Q: What does ML-r2SCAN meta-GGA give for Ca3BiO3Br3 in Pnma (at 300 K)?
A: The frequency below which heat is carried (50%) is 43 cm-1.

Q: What does ML-r2SCAN+rVV10 give for ordered AlAs0.75P0.25 in P-43m (at 300 K)?
A: The frequency below which heat is carried (50%) is 65 cm-1.